A fitted model's guesses for real and hypothetical materials (not first-principles results).

Within ML-DFT (r2SCAN), a neutral O vacancy defect (Vac_O) in Ti₄K₂O₉ (space group C2/m) (oxygen-rich environment) is found to have a formation energy of 5.59 eV. Be on Rh's site in BeRh2Se4 (space group Fd-3m) (in the growth that favours it most) was studied in ML-r²SCAN with HSE06 band edges (remark: further charges may be stable), where its defect formation energy with E_F halfway between the VBM and CBM equals 0.91 eV. Within ML-r²SCAN+U, Bi4Si3O12 (space group Pc) is found to have a modulus of elasticity in shear of 41.2 GPa. Within ML-DFT (r2SCAN), the (001) surface plane of YLaI₂Br₄ (space group C2) is found to have an ionization potential of 7.31 eV.